A fitted model's guesses for real and hypothetical materials (not first-principles results)

crystal & theory & unrelaxed work of separation [J/m²] \\
\hline
HfS$_2$ monolayer supported on Al (110) & ML-r2SCAN+rVV10 & 0.7 \\
Sb$_2$Te$_3$ monolayer supported on Ag (110) & ML-r2SCAN+rVV10 & 0.9 \\
SnS$_2$ monolayer supported on TaSe$_2$ & ML-r2SCAN+rVV10 & 0.2 \\
HfS$_2$ monolayer supported on Td-WTe$_2$ & ML-r2SCAN+rVV10 & 0.3 \\